Estimated by a model fitted to DFT

| Formula | Theory | Work of separation per unit area [J/m2] |
|---|---|---|
| Ta4AlC3(0001)/Y5Ge3(0001) | ML-predicted r2SCAN+rVV10 | 3.29 |